Surrogate-model predictions

{"compound": "GeTe(100) [Fm-3m] on top of BiInO3(110) [Pna21]", "method": "surrogate r²SCAN+rVV10", "work of separation W_sep [J/m²]": 0.62}
{"compound": "MnPt(110) [P4/mmm] on top of KErTe2(10-14) [R-3m]", "method": "surrogate r²SCAN+rVV10", "remark": "this method failed a lab check: work of separation", "work of separation W_sep [J/m²]": 1.32}
{"compound": "interface between Ce(111) and B-type pentoxide-type Ta2O5(110)", "method": "surrogate r²SCAN+rVV10", "remark": "this method failed a lab check: a work of adhesion's change between two substrates", "work of separation W_sep [J/m²]": 2.37}
{"compound": "P63/mmc Ho(0001) on P6/mmm NdGa2(0001)", "method": "surrogate r²SCAN+rVV10", "work of separation W_sep [J/m²]": 2.85}
{"compound": "interface between Al(111) and TaN(110) (rock salt type)", "method": "surrogate r²SCAN+rVV10", "remark": "this method has passed no lab check, and failed one on pairs that react", "work of separation W_sep [J/m²]": 3.44}
{"compound": "La(111) on Ta-ended Ta2B(001) (CuAl2 structure)", "method": "surrogate r²SCAN+rVV10", "remark": "this method has passed no lab check, and failed one on pairs that react", "work of separation W_sep [J/m²]": 2.77}
{"compound": "HfN(100) [Fm-3m] on top of V5Si3(100) [I4/mcm]", "method": "surrogate r²SCAN+rVV10", "work of separation W_sep [J/m²]": 5.04}
{"compound": "KZnF3(100) [Pm-3m] on top of GaGeTe(0001) [R-3m]", "method": "surrogate r²SCAN+rVV10", "work of separation W_sep [J/m²]": 0.34}
{"compound": "FeCo(110) [Pm-3m] on top of Pt(111) [Fm-3m]", "method": "surrogate r²SCAN+rVV10", "work of separation W_sep [J/m²]": 4.66}
{"compound": "MoSi2(001) [I4/mmm] on top of NiB(010) [Cmcm]", "method": "surrogate r²SCAN+rVV10", "work of separation W_sep [J/m²]": 3.15}
{"compound": "P-3m1 NiTe2(0001) on R-3 BaSnF6(11-20)", "method": "surrogate r²SCAN+rVV10", "remark": "this method failed a lab check: work of separation", "work of separation W_sep [J/m²]": 0.25}
{"compound": "LaGa2(10-11) [P6/mmm] on top of Zr3Al3C5(0001) [P63/mmc]", "method": "surrogate r²SCAN+rVV10", "work of separation W_sep [J/m²]": 2.13}